Machine-learning estimates, not calculations

Q: What does ML-estimated r2SCAN+rVV10 give for VIr₃(111) with a LaPt₂(111) overlayer?
A: The work of separation is 3.79 J/m².

Task: estimate the ML-estimated r2SCAN+rVV10 result for Be(0001) with a LuPd(100) overlayer.
Answer: work of separation 3.16 J/m²

Task: estimate the ML-estimated r2SCAN+rVV10 result for FeNi₃(110) with a Sm(0001) overlayer.
Answer: work of separation 3.71 J/m²

Q: What does ML-estimated r2SCAN+rVV10 give for Tb(101̄0) with a Ti₂GaC(0001) overlayer?
A: The work of separation is 2.88 J/m².

Task: estimate the ML-estimated r2SCAN+rVV10 result for CoAl(100) with a Pt₃Ge(101) overlayer.
Answer: work of separation 4.43 J/m²

Task: estimate the ML-estimated r2SCAN+rVV10 result for Na₂HgO₂(001) with a SiC(110) (F4̄3m) overlayer.
Answer: work of separation 0.88 J/m²

Q: What does ML-estimated r2SCAN+rVV10 give for Fm-3m TiC(100) on R-3m BaSiF6(10-10) (remark: this method failed a lab check: work of separation)?
A: The work of separation is 0.44 J/m².

Q: What does ML-estimated r2SCAN+rVV10 give for WSi₂(110) with a Mo₂B(001) overlayer?
A: The work of separation is 4.91 J/m².